Estimates for ideal, clean interfaces

Compound	Theory	Remark	Work of separation [J/m²]
F-43m TiNiSn(100)/F-43m BeTe(110) interface	ML-r2SCAN+rVV10	-	1.01
Pnma Ru4Si3(001)/I4/mcm Ir3Si(001) interface	ML-r2SCAN+rVV10	-	4.82
Pm-3m ThTe(110)/Pnma SrNbO3(010) interface	ML-r2SCAN+rVV10	-	1.86
Pm-3m YPd3(100)/Fm-3m ScN(100) interface	ML-r2SCAN+rVV10	this method failed a lab check: work of separation	1.96
Pmn21 Ag3PSe4(010)/P-3m1 SnSe2(0001) interface	ML-r2SCAN+rVV10	-	0.29
P21/c Co2Al9(001)/Pm-3m CuAu3(100) interface	ML-r2SCAN+rVV10	-	3.69
P63/mmc Li3As(0001)/P63/mmc BaAgP(11-20) interface	ML-r2SCAN+rVV10	-	0.87
I4/mmm Ba2ZnN2(101)/I41/amd ThCl4(101) interface	ML-r2SCAN+rVV10	-	0.42
P63/mmc Mg(10-10)/Fm-3m YH2(111) interface	ML-r2SCAN+rVV10	-	1.22
R-3c GaF3(01-12)/P41212 SiO2(001) interface	ML-r2SCAN+rVV10	-	2.58
Fm-3m CoSi2(111)/Fm-3m Rb2Se(111) interface	ML-r2SCAN+rVV10	this method failed a lab check: work of separation	0.51
F-43m GaAs(110)/Fm-3m Mg2Sn(110) interface	ML-r2SCAN+rVV10	-	0.77
C2221 Y3TaO7(010)/Cmc21 Bi2SiO5(100) interface	ML-r2SCAN+rVV10	-	1.54
Fm-3m NdSe(100)/P-3m1 BaMg2Sb2(0001) interface	ML-r2SCAN+rVV10	this method failed a lab check: work of separation	0.84
Imm2 Cu2SnTe3(010)/Cmcm InVO4(010) interface	ML-r2SCAN+rVV10	this method failed a lab check: work of separation	0.83
Im-3m Fe(100) on Pnma IrSi(011)	ML-r2SCAN+rVV10	-	3.58
Pbcn V2C(010) on Fm-3m Li2O(111)	ML-r2SCAN+rVV10	this method failed a lab check: work of separation	1.49
Tl(0001) in contact with Sc2Si2O7(110) (thortveitite structure)	ML-r2SCAN+rVV10	this method failed a lab check: a work of adhesion's change between two substrates	0.4
P63/mmc Cd(0001)/P4/mmm TiAlN2(001) [rock salt (100)] interface	ML-r2SCAN+rVV10	-	1.21
Cu(001) in contact with TiAl-terminated Ti3AlC(111) (antiperovskite structure)	ML-r2SCAN+rVV10	this method has passed no lab check, and failed one on pairs that react	3.79
Cmc21 WP2(010)/R-3m RbErS2(10-11) interface	ML-r2SCAN+rVV10	this method failed a lab check: work of separation	0.6
Fm-3m Li3Sb(100)/Fm-3m LiF(100) interface	ML-r2SCAN+rVV10	-	0.53
Cmcm NbB(010)/P6/mmm LaZn5(11-21) interface	ML-r2SCAN+rVV10	-	3.27
P2/c MgWO4(010)/R-3m NaTlO2(10-14) interface	ML-r2SCAN+rVV10	-	0.73